ML-HSE06 gives amorphous silicon calcium aluminum oxide (Ca/(Si+Ca+Al) = 0.35, Al/(Si+Ca+Al) = 0.25) (remark: a learned potential made the glass) a predicted bandgap energy with band tails included of 5.45 eV.

ML-HSE06 gives amorphous Si-Se-P-Ga (31 at.% Se, 17 at.% P and 13 at.% Ga, balance Si) (remark: a learned potential made the glass) a predicted band gap (tail states excluded) of 2.13 eV.